Predictions of a model fitted to DFT (not first-principles results).

We ran ML-r2SCAN+rVV10 on Cr(110) on NiSi(011) (MnP structure) (remark: this method failed a lab check) and found that its work of separation (WoS) is 3.73 J/m².
When the Rh (111)/TiC (110) (rock salt type) interface is calculated with ML-r2SCAN+rVV10 (remark: this method failed a lab check), the work of separation (WoS) is 5.29 J/m².
When the Ni (111)/TaC (110) (rock salt type) interface is calculated with ML-r2SCAN+rVV10 (remark: this method failed a lab check), the work of separation (WoS) is 4.64 J/m².
We ran ML-r2SCAN+rVV10 on the Pb (001)/SrVO₃ (110) (cubic perovskite type) interface (remark: this method failed a lab check) and found that its work of separation (WoS) is 0.48 J/m².
We ran ML-r2SCAN+rVV10 on TiAl(101) on Y2SiO5(−111) (X2 oxyorthosilicate structure) (remark: this method failed a lab check) and found that its work of separation (WoS) is 1.40 J/m².
We ran ML-r2SCAN+rVV10 on the AgMg (110)/TiN (001) (rock salt type) interface (remark: this method failed a lab check) and found that its work of separation (WoS) is 1.31 J/m².
When the Pt (001)/Al-terminated Ta₂AlC (0001) (211 MAX type) interface is calculated with ML-r2SCAN+rVV10 (remark: this method failed a lab check), the work of separation (WoS) is 5.41 J/m².
We ran ML-r2SCAN+rVV10 on the AgMg (110)/ZrSi (210) (FeB type) interface (remark: this method failed a lab check) and found that its work of separation (WoS) is 1.99 J/m².
We ran ML-r2SCAN+rVV10 on the Co (0001)/CdF₂ (110) (fluorite type) interface (remark: this method failed a lab check) and found that its work of separation (WoS) is 1.23 J/m².
When Fe(110) on KBr(001) (rock salt structure) is calculated with ML-r2SCAN+rVV10 (remark: this method failed a lab check), the work of separation (WoS) is 0.50 J/m².
We ran ML-r2SCAN+rVV10 on the V (110)/YAlO₃ (010) (orthorhombic perovskite type) interface (remark: this method failed a lab check) and found that its work of separation (WoS) is 3.10 J/m².
We ran ML-r2SCAN+rVV10 on Cd(0001) on LaInO3(100) (orthorhombic perovskite structure) (remark: this method failed a lab check) and found that its work of separation (WoS) is 0.80 J/m².